Estimates, from a fitted model

Columns: ML-estimated Debye temperature [K]; ML-estimated volume per atom [Å^3]; ML-estimated incompressibility [gigapascals]; ML-estimated thermal conductivity [W/(m K)]; ML-estimated Young's modulus [GPa]
Pr3CoAs2: 240, 24.4, 74, 1.7, 90
PdAsS3: 190, 21.7, 19.1, 5.2, 31.7
Er2SnRu: 220, 22.2, 94, 14, 99
HoGaBi: 200, 25.4, 61, 11, 81
SrLaFeSb2: 200, 28.8, 47.6, 1.4, 67
MnBi3 [Im-3]: 120, 28.1, 38.5, 6.5, 36.5
tetragonal Pd5ZnS [P4/mmm, tetragonal]: 280, 14.88, 148, 28, 143
Gd2Sn3.75Ge1.25: 230, 24.5, 63, 15, 84
Be7Ge3SO16: 670, 10.45, 119, 6.4, 163
BaCu3O12Ru4: 470, 10.68, 218, 5.3, 198
Cu3Si2Ru4: 380, 12.69, 219, 12, 241
tetragonal BaMnSi [P4/nmm, tetragonal]: 230, 26.0, 30.7, 3.2, 52
Nb0.89W0.11B2: 810, 8.95, 301, 72, 541
RbPrTe2: 170, 39.1, 27.2, 1.5, 40.7
MnSeTe: 230, 24.3, 43.5, 1.8, 67
Cr3O5: 730, 9.59, 235, 15, 308